# Learned estimates of DFT results for possibly hypothetical materials (not simulated directly)

[ML-r2SCAN with HSE06 band edges] Cd3SiO5 (cadmium oxyorthosilicate) (P4/nmm, #129), Cl replacing O (Cl_O) (remark: further charges may be stable): donor level (1+/0) above Ev = 2.5 eV